Machine-learning estimates, not calculations

I4/mmm molybdenum disilicide (101) on Pm-3m strontium zirconate (100) by surrogate r2SCAN+rVV10 (remark: this method failed a lab check: work of separation) -> work of separation 1.84 J/m²
Fm-3m thorium monoselenide (100) on F-43m gallium antimonide (100) by surrogate r2SCAN+rVV10 (remark: this method failed a lab check: work of separation) -> work of separation 1.62 J/m²